| formula | space group | theory | permittivity at 633 nm (ε1) |
|---|---|---|---|
| Y3Ag5Al6 | Immm, #71 | ML-DFT (r2SCAN) | -4.9 |
| Zr2Si3Ge3IrPt12 | P6_3/mmc, #194 | ML-DFT (r2SCAN) | 4.0 |
| Y3RhPdGa3Ge | P-6, #174 | ML-DFT (r2SCAN) | 2.6 |
| Sr2Pd3PtSb4 | P-4m2, #115 | ML-DFT (r2SCAN) | -5.7 |
| SrCuZn2 | F-43m | ML-DFT (r2SCAN) | -12.9 |
| NbFe4B2 | Cmmm, #65 | ML-DFT (r2SCAN) | -3.5 |
| RaSc5Si4Ni7Os | C2/m, #12 | ML-DFT (r2SCAN) | 1.5 |
| YVIn6 | P4/mmm, #123 | ML-DFT (r2SCAN) | -5.7 |
| BiZr4Te3 | Pmmn | ML-DFT (r2SCAN) | 3.4 |
| Sr2YTeO6 | Fm-3m | ML-DFT (r2SCAN) | 3.3 |
| CuIn4CoS8 | R3m, #160 | ML-DFT (r2SCAN) | 8.4 |
| Na3Co4Si4 | P-3m1, #164 | ML-DFT (r2SCAN) | 0.6 |
| Y4InIr2 | R-3m, #166 | ML-DFT (r2SCAN) | 0.2 |
| BaMg2InGa | I4mm, #107 | ML-DFT (r2SCAN) | -6.3 |
| CaPtGe | Imm2 | ML-DFT (r2SCAN) | 0.9 |
| La3NiPd3 | Imm2, #44 | ML-DFT (r2SCAN) | 0.2 |
| Sr8Tc3Ni4AsO24 | I4/m, #87 | ML-r2SCAN+U | 6.5 |
| NiAuCu2 | I4/mmm | ML-DFT (r2SCAN) | -9.2 |
| YCu6Mn6 | Immm, #71 | ML-DFT (r2SCAN) | -4.5 |
| Zr6PdGa | Pm-3, #200 | ML-DFT (r2SCAN) | -14.7 |
| V5MnMo4 | P4/mmm | ML-DFT (r2SCAN) | 0.1 |
| SrY3Ga12Pt8 | Pm, #6 | ML-DFT (r2SCAN) | -3.6 |
| YPt2GaAl | R3, #146 | ML-DFT (r2SCAN) | -1.5 |
| uranium oxide telluride (UOTe) | P4/nmm, #129 | ML-DFT (r2SCAN) | 10.0 |
| Ba6Li2AuSe3 | P-1, #2 | ML-DFT (r2SCAN) | 0.7 |
| LaRe2Mg2 | Imma, #74 | ML-DFT (r2SCAN) | 0.7 |
| Lu4AgCoO | Cmcm | ML-DFT (r2SCAN) | -0.6 |
| TiCu3Al2 | P6_3/mmc, #194 | ML-DFT (r2SCAN) | 0.4 |
| Cu6BeGe | P-6m2 | ML-DFT (r2SCAN) | -14.3 |
| CuTi2V | P4/mmm, #123 | ML-DFT (r2SCAN) | 3.3 |
| Zr2Ni5B4 | C2/m, #12 | ML-DFT (r2SCAN) | -1.0 |
| Sc3SnC | Cmmm, #65 | ML-DFT (r2SCAN) | 8.1 |